According to ML-r2SCAN meta-GGA, a (118) slab of Ca1 Pd1 Si3 in I4mm has a specific surface energy of 1.02 J/m^2.